Estimated by a model fitted to DFT

formula & system & method & binding energy when E_F lies at the host's own trapped hole's level [eV] \\
\hline
bixbyite In2O3 & Al on In's site next to As on In's site & ML-estimated HSE06 & -0.1 \\